# Surrogate-model predictions for known or invented materials (not first-principles results)

Calculations on Dy2TeS2 [Immm] with ML-r2SCAN+rVV10 yield a hole mass of 0.58 m_e.